phosphorus pentafluoride [P6<sub>3</sub>/mmc]; ML-r²SCAN+rVV10; VB1–VB2 splitting 0.003 eV
C<sub>7</sub>H<sub>7</sub>FPd<sub>2</sub>S [P2<sub>1</sub>/c]; ML-r²SCAN+rVV10; VB1–VB2 splitting 0.003 eV